README: all listed values are machine-learned estimates of what the stated method would give and should not be cited as calculations or measurements. Some random noise has been added.

System: Al2O3 (C2/m) with an extra Mn atom between lattice sites sitting right next to the C-on-O substitution; functional: ML-estimated HSE06; binding energy (neutral pair relative to its separate neutral parts, positive if bound): 5.0 eV.
For a complex of the Pt interstitial and the Bi-on-Ga substitution at nearest-neighbour separation in zinc-blende GaAs (remark: all defects neutral), the defect-pair binding energy expected from ML-estimated HSE06 is 1.1 eV.
Applied to an interstitial Mo atom adjacent to one Br atom in place of a host S atom in WS2 (P63/mmc), ML-estimated HSE06 gives the neutral-pair binding energy (positive when the pair is more stable than its separate neutral parts) as 0.31 eV.
Result for the product of W at an interstitial site falling into a single B vacancy in BAs (remark: all defects neutral), ML-estimated HSE06 level, defect-pair binding energy: 3.16 eV.
System: Pt at an interstitial site with one Re atom in place of a host Zn atom as its nearest neighbour in ZnSe; functional: ML-estimated HSE06; neutral-state binding energy: about 1.3 eV.
ML-estimated HSE06 neutral-pair binding energy for the 1NN complex of As occupying one Si site with substitutional Te on the O site in orthorhombic Si2N2O: 0.8 eV.
As for the Ge-on-Si substitution in the first coordination shell of one Zr atom in place of a host Si atom in Si3N4, the neutral complex binding energy with ML-estimated HSE06 comes out at 0.8 eV.
This section concerns interstitial F immediately neighbouring Ba at a site normally held by W in bulk 2H-WS2, whose neutral-state binding energy in ML-estimated HSE06 is 1.4 eV.
ML-estimated HSE06 puts the pairing energy (isolated neutral defects minus neutral pair, positive if bound) for substitutional Sb on the Te site in the first coordination shell of substitutional Zr on the Cd site in zinc-blende CdTe at 1.78 eV.
For the first-neighbour pair formed by C occupying one Ga site and the Sb_As substitutional defect in GaAs, the neutral binding energy (referenced to the two isolated neutral defects, positive if pairing is favoured) expected from ML-estimated HSE06 is about 1.0 eV.
Within ML-estimated HSE06, the pair binding energy (neutral charge states, negative if unbound) for the nearest-neighbour configuration of Si occupying one Ce site and H at an interstitial site in fluorite CeO2 comes to 1.87 eV.
Modelling one Ca atom in place of a host Hf atom adjacent to substitutional W on the Hf site in HfZrO4 (Pc) (remark: all defects neutral) with ML-estimated HSE06, one finds that the pairwise binding energy is about 2.4 eV.
We consider Co substituting for In as a nearest neighbour of substitutional Au on the In site in In0.5Ga0.5As, with In and Ga in alternate (001) planes (the real alloy is mostly random), for which the ML-estimated HSE06 binding energy (neutral pair relative to its separate neutral parts, positive if bound) is 0.2 eV.
The defect binding energy (pair and separate parts all uncharged, positive means bound) for a defect pair in wurtzite BeO with one Au atom in place of a host Be atom next to interstitial Na, according to ML-estimated HSE06, is about 6.3 eV.
The value we adopt for the ML-estimated HSE06 neutral-state binding energy of a single N atom replacing Te adjacent to the Na_i defect in ZnTe is 2.1 eV.
The ML-estimated HSE06 data give the neutral-state binding energy for the Co_i defect adjacent to an interstitial Pt atom in rutile GeO2 as 0.36 eV.
Within the ML-estimated HSE06 approximation, the binding energy (neutral pair relative to its separate neutral parts, positive if bound) for N on the O sublattice directly beside an interstitial Ag atom in HfSiO4 takes the value 4.8 eV.
Next is the nearest-neighbour configuration of Nb substituting for Mo and Ru at a site normally held by Mo in monolayer MoS2, where ML-estimated HSE06 puts the pair binding energy (energy of the isolated neutral defects minus that of the neutral pair) at 1.1 eV.
